Estimated by a model fitted to DFT

With surrogate HSE06, we obtain for the Fe_Ge–V_Ge complex with charge +1 in Ge (diamond-cubic) an energy barrier for diffusion (excluding formation) of 0.97 eV. With ML-predicted r2SCAN, we obtain for Au_N with a neighbouring V_N in TiN (Fm-3m) (rock-salt) an activation energy for migration of 3.67 eV.